Machine-learning estimates, not calculations

ML-DFT-HSE06 gives the Ni-Ti pair (Ni_i–Ti_Hf) in monoclinic hafnium oxide (P2_1/c, #14) (remark: shallow levels aren't counted) a transition level above valence band (-1/-2) of 5.18 eV. ML-predicted DFT-HSE06 gives Fe on Si's site next to interstitial C in alpha-quartz SiO2 (P3221) (remark: shallow levels aren't counted) a transition level above valence band (+1/0) of 3 eV. estimated DFT-HSE06 gives the Se-Al pair (Se_C–Al_C) in C (carbon) (Fd-3m, #227) (remark: shallow levels aren't counted) a transition level above valence band (0/-1) of 4.51 eV. ML-estimated DFT-HSE06 predicts that Fe on Si's site next to interstitial N in diamond cubic Si (Fd-3m) (remark: shallow levels aren't counted) has a transition level above valence band (0/-1) of 0.96 eV. surrogate DFT-HSE06 predicts that the Sr-Li pair (Sr_La–Li_La) in rhombohedral perovskite lanthanum aluminate (remark: shallow levels aren't counted) has a transition level above valence band (-1/-2) of 0.92 eV. estimated DFT-HSE06 gives the Cu-vacancy pair (Cu_i–V_O) in monoclinic gallium oxide (remark: shallow levels aren't counted) a transition level above valence band (+1/-1) of 4.13 eV. surrogate DFT-HSE06 gives the As-Al pair (As_N–Al_Si) in β-silicon nitride (remark: shallow levels aren't counted) a transition level above valence band (+1/0) of 1.37 eV. ML-estimated DFT-HSE06 gives the P-Ga pair (P_Mg–Ga_Mg) in MgO (magnesium oxide) (remark: shallow levels aren't counted) a transition level above valence band (0/-1) of 5.38 eV. ML-DFT-HSE06 gives the vacancy-Re pair (V_Si–Re_Si) in sinoite (disilicon dinitride oxide) (remark: shallow levels aren't counted) a transition level above valence band (+1/0) of 1.58 eV. ML-predicted DFT-HSE06 predicts that K on Ge's site next to a vacancy of Ge in rutile GeO2 (P42/mnm) (remark: shallow levels aren't counted) has a transition level above valence band (-1/-2) of 2.04 eV. ML-DFT-HSE06 predicts that the Li-B pair (Li_i–B_W) in 2H-tungsten diselenide (P6_3/mmc, #194) (remark: shallow levels aren't counted) has a transition level above valence band (0/-1) of 0.27 eV. estimated DFT-HSE06 predicts that the F-Cl pair (F_i–Cl_i) in wurtzite beryllium oxide (P6_3mc, #186) (remark: shallow levels aren't counted) has a transition level above valence band (-2/-4) of 9.12 eV. ML-DFT-HSE06 predicts that the N-Fe pair (N_Se–Fe_Zn) in ZnSe (zinc selenide) (remark: shallow levels aren't counted) has a transition level above valence band (0/-1) of 0.84 eV. ML-estimated DFT-HSE06 predicts that the F-Mn pair (F_i–Mn_In) in InP (indium phosphide) (remark: shallow levels aren't counted) has a transition level above valence band (0/-1) of 0.52 eV. surrogate DFT-HSE06 predicts that the O-Cd pair (O_i–Cd_Ga) in GaN (gallium nitride) (remark: shallow levels aren't counted) has a transition level above valence band (0/-1) of 1.19 eV. estimated DFT-HSE06 predicts that C on O's site next to F on O's site in ceria (CeO2) (Fm-3m) (remark: shallow levels aren't counted) has a transition level above valence band (+1/0) of 2.45 eV. surrogate DFT-HSE06 gives the Li-Sb pair (Li_i–Sb_Si) in 4H-silicon carbide (remark: shallow levels aren't counted) a transition level above valence band (+2/0) of 2.42 eV. estimated DFT-HSE06 predicts that the Na-Al pair (Na_Y–Al_Y) in cubic yttrium oxide (remark: shallow levels aren't counted) has a transition level above valence band (+1/0) of 0.81 eV. ML-estimated DFT-HSE06 predicts that the Ta-Na pair (Ta_B–Na_B) in h-boron nitride (remark: shallow levels aren't counted) has a transition level above valence band (+1/0) of 1.59 eV. estimated DFT-HSE06 predicts that the F-Te pair (F_i–Te_Cd) in CdTe (cadmium telluride) (remark: shallow levels aren't counted) has a transition level above valence band (+1/0) of 0.2 eV. surrogate DFT-HSE06 gives the Cu-Na pair (Cu_i–Na_Zn) in ZnO (zinc oxide) (remark: shallow levels aren't counted) a transition level above valence band (+1/0) of 1.5 eV. ML-DFT-HSE06 predicts that B on Si's site next to interstitial Cl in HfSiO4 (I41/amd) (remark: shallow levels aren't counted) has a transition level above valence band (+1/0) of 1.35 eV. ML-predicted DFT-HSE06 gives the N-Cl pair (N_O–Cl_O) in tetragonal rutile tin dioxide (remark: shallow levels aren't counted) a transition level above valence band (+2/+1) of 0.5 eV. ML-estimated DFT-HSE06 predicts that the P-Br pair (P_Ge–Br_Ge) in Ge (germanium) (remark: shallow levels aren't counted) has a transition level above valence band (+1/0) of 0.57 eV. estimated DFT-HSE06 gives the vacancy-Ge pair (V_Mo–Ge_Mo) in molybdenite (molybdenum disulfide) (P6_3/mmc, #194) (remark: shallow levels aren't counted) a transition level above valence band (-2/-3) of 1.23 eV. ML-predicted DFT-HSE06 gives Ta on Ga's site next to a vacancy of As in zinc-blende GaAs (F-43m) (remark: shallow levels aren't counted) a transition level above valence band (+2/+1) of 0.09 eV. ML-DFT-HSE06 predicts that F on O's site next to P on O's site in bixbyite In2O3 (Ia-3) (remark: shallow levels aren't counted) has a transition level above valence band (+4/+2) of 1.4 eV. surrogate DFT-HSE06 predicts that a pair made of interstitial vanadium and interstitial Mn in zircon-type ZrSiO4 (remark: shallow levels aren't counted) has a transition level above valence band (+2/+1) of 4.03 eV. surrogate DFT-HSE06 predicts that the Li-Cr pair (Li_i–Cr_i) in hexagonal lanthanum oxide (P-3m1, #164) (remark: shallow levels aren't counted) has a transition level above valence band (-1/-2) of 5.23 eV. surrogate DFT-HSE06 gives B on Al's site next to Sr on Al's site in wurtzite AlN (P63mc) (remark: shallow levels aren't counted) a transition level above valence band (0/-1) of 1.63 eV. ML-DFT-HSE06 predicts that the Cu-vacancy pair (Cu_i–V_Sc) in cubic scandium oxide (remark: shallow levels aren't counted) has a transition level above valence band (-1/-2) of 3.43 eV. surrogate DFT-HSE06 gives the Cr-N pair (Cr_i–N_O) in monoclinic zirconia (remark: shallow levels aren't counted) a transition level above valence band (+8/+7) of 0.44 eV.